Values estimated by a neural network for materials that may not exist (not first-principles results):

Calculations on the GeAsSe(001) (Pnna)/Ga3PO7(11-20) (R3m) heterojunction with ML-r2SCAN+rVV10 with HSE06 band edges yield a valence band offset E_v(GeAsSe) − E_v(Ga3PO7) of 1.8 eV.

With ML-r2SCAN+rVV10 with HSE06 band edges, we obtain for the magnesium sulfide (100) (Fm-3m)/Rb2PtS2(001) (Immm) heterojunction a valence band offset E_v(MgS) − E_v(Rb2PtS2) of -3.1 eV.

With ML-r2SCAN+rVV10 with HSE06 band edges, we obtain for Pnma P2O5(100) on Imma Zn2SnO4(101) [spinel (111)], fit 2 a valence band offset E_v(P2O5) − E_v(Zn2SnO4) of -5.2 eV.

Calculations on Pm-3m Ca3SnO(110) on R3m Sb2TeSe2(0001) with ML-r2SCAN+rVV10 with HSE06 band edges yield a valence band offset E_v(Ca3SnO) − E_v(Sb2TeSe2) of 1.2 eV.

Calculations on R-3m NaInSe2(10-14) on Cmce Bi2TeO6(110) with ML-r2SCAN+rVV10 with HSE06 band edges yield a valence band offset E_v(NaInSe2) − E_v(Bi2TeO6) of 1.5 eV.

Calculations on the BaHfN2(001) (P4/nmm)/strontium orthotitanate (001) (I4/mmm) heterojunction with ML-r2SCAN+rVV10 with HSE06 band edges yield a valence band offset E_v(BaHfN2) − E_v(Sr2TiO4) of 2.0 eV.

Calculations on Im-3 IrP3(110) on I-42d AgAlS2(101) with ML-r2SCAN+rVV10 with HSE06 band edges yield a valence band offset E_v(IrP3) − E_v(AgAlS2) of 2.0 eV.

Calculations on the cesium lead bromide (100) (Pm-3m)/YCuS2(101) (Pnma) heterojunction with ML-r2SCAN+rVV10 with HSE06 band edges yield a valence band offset E_v(CsPbBr3) − E_v(YCuS2) of 0.5 eV.

With ML-r2SCAN+rVV10 with HSE06 band edges, we obtain for the KLaTe2(11-20) (R-3m)/sodium peroxide (010) (Cmce) heterojunction a valence band offset E_v(KLaTe2) − E_v(NaO) of 1.6 eV.

Calculations on the lanthanum aluminate (10-11) (R-3c)/copper indium sulfide (110) (I-42d) heterojunction with ML-r2SCAN+rVV10 with HSE06 band edges yield a valence band offset E_v(LaAlO3) − E_v(CuInS2) of -2.8 eV.

Calculations on the barium zirconate (100) (Pm-3m)/zirconia(111) (Fm-3m) heterojunction with ML-r2SCAN+rVV10 with HSE06 band edges yield a valence band offset E_v(BaZrO3) − E_v(ZrO2) of 0.5 eV.

With ML-r2SCAN+rVV10 with HSE06 band edges, we obtain for Cmcm CaSO4(010) on Fm-3m BiSb(100) a valence band offset E_v(CaSO4) − E_v(BiSb) of -4.3 eV.

Calculations on I4/mmm Ba2ZrS4(001) on F-43m CdTe(110) with ML-r2SCAN+rVV10 with HSE06 band edges yield a valence band offset E_v(Ba2ZrS4) − E_v(CdTe) of -0.7 eV.

Calculations on the hafnium oxide (11-1) (P2_1/c)/molybdenum diselenide (0001) (P6_3/mmc) heterojunction with ML-r2SCAN+rVV10 with HSE06 band edges yield a valence band offset E_v(HfO2) − E_v(MoSe2) of -2.4 eV.

With ML-r2SCAN+rVV10 with HSE06 band edges, we obtain for the potassium magnesium fluoride (100) (Pm-3m)/SrGd2O4(001) (Pnma) heterojunction (remark: 4f levels left out) a valence band offset E_v(KMgF3) − E_v(SrGd2O4) of -3.5 eV.

Calculations on the calcium fluoride (111) (Fm-3m)/silver chloride (100) (Fm-3m) heterojunction with ML-r2SCAN+rVV10 with HSE06 band edges yield a valence band offset E_v(CaF2) − E_v(AgCl) of -3.6 eV.